Properties predicted by machine learning for known or invented materials.

ML-r2SCAN meta-GGA gives BaRh6B4 (P6/mmm) a plasma frequency of 4.18 eV.

ML-r2SCAN meta-GGA predicts that Ni5ZrCe5Li5B50 (C2/m, #12) has a plasma frequency of 1.65 eV.

ML-r2SCAN meta-GGA gives Ga6IrSr2 (P-3m1, #164) a plasma frequency of 3.88 eV.

ML-r²SCAN, from the Fermi surface predicts that Ir9Si (Cmmm, #65) has an average unscreened plasma frequency of 5.51 eV.

ML-r2SCAN meta-GGA predicts that Sr2PdCu3Bi4 (P-4m2) has a plasma frequency of 4.07 eV.

ML-r²SCAN+rVV10 gives Ca4AsTe2Se (P2/m) a plasma frequency of 2.19 eV.

ML-r²SCAN+rVV10 gives ZrUTl2S4 (P2/m, #10) a plasma frequency of 2.01 eV.

ML-r2SCAN meta-GGA predicts that AgIn4F12 (I4/mmm) has a plasma frequency of 2.47 eV.

ML-r2SCAN meta-GGA predicts that Ir4Cu4ScMg4 (Pmm2, #25) has a plasma frequency of 4.10 eV.

ML-r2SCAN meta-GGA gives Au4TiSc (Amm2, #38) a plasma frequency of 3.14 eV.

ML-r²SCAN+rVV10 predicts that InCaBaN (Cmcm, #63) has a plasma frequency of 2.31 eV.

ML-r2SCAN meta-GGA gives Mo2As (Pm-3m, #221) a Drude plasma frequency calculated with r2SCAN of 5.67 eV.

ML-r2SCAN meta-GGA predicts that InAg4Hf2 (Cmmm, #65) has a plasma frequency of 3.95 eV.

ML-r2SCAN meta-GGA predicts that Th2Fe7 (Pbam) has a plasma frequency of 2.53 eV.

ML-r2SCAN meta-GGA gives Al5CoTa (P4/mmm, #123) a plasma frequency of 4.96 eV.

ML-r²SCAN+rVV10 gives Cu2Ba4Ge3Se12 (C2/m, #12) a plasma frequency of 1.16 eV.

ML-r2SCAN meta-GGA predicts that HfRhTm (P-62m, #189) has a plasma frequency of 2.85 eV.

ML-r2SCAN meta-GGA predicts that Pd6YSrB (F-43m, #216) has a plasma frequency of 3.04 eV.

ML-r2SCAN meta-GGA gives RuCoScGe (F-43m, #216) a plasma frequency of 1.44 eV.

ML-r2SCAN meta-GGA predicts that Ti2HfC2 (P-3m1, #164) has a plasma frequency of 3.58 eV.

ML-r2SCAN meta-GGA predicts that PdZr2Hf (P4/nmm, #129) has a plasma frequency of 3.96 eV.

ML-r²SCAN+U predicts that IrMn2O6 (P-421m, #113) has a plasma frequency of 1.00 eV.

ML-r2SCAN meta-GGA gives SnRuFe2Y4 (R-3m, #166) a plasma frequency of 2.53 eV.

ML-r²SCAN+rVV10 predicts that PrTeSe (Cmcm, #63) has a plasma frequency of 4.56 eV.